Estimates, from a fitted model

# ML-estimated dielectric constant
Cs2Se (cesium selenide) (Fm-3m, no. 225) 6.9
Ni2Te2Mo3O15 14
Sr3Be2Si3H2O12 8
Na0.92K0.08NO2 5.4
Sr2TbTa0.25Nb0.75Ce0.018O6.036 (I4/m, no. 87) 30
GaHoO3 14
SbF5 4.9
KMgIrF7 (potassium magnesium iridium fluoride) 5.3
K3Eu2As9O26 7.8
AgZn2PS5 9
SrICl 9
Al2.8Ga1.2Bi2O9 (aluminum gallium bismuth oxide) 15
Ca5Ta2Nb2O15 34
SrSiSnO5 15
ZnZr0.1Ti0.9O3 40
S0.9O0.1N2 4.7
V1.5B4O1.5 13
Sr3CaNb2S0.9O8.1 26
C(SO4)2 4.7
C0.25Zr0.25Hf0.235Ge0.015Sn0.25O2 16
In0.973Te0.3C0.7 16
Na13AlSi6Te6Se14 10
SrZr0.99Cr0.01O3 35
Zn2BiNbO6 (I4/m) 28